Machine-learning estimates, not calculations

ML-estimated r2SCAN+rVV10 run on InBO3 (10-11) on Ag2GeO3 (010) finished: work of separation = 1.35 J/m²
ML-estimated r2SCAN+rVV10 run on Cu (111) coating on CaF2 (110) (remark: this method failed a lab check: a work of adhesion's change between two substrates) finished: work of separation = 0.52 J/m²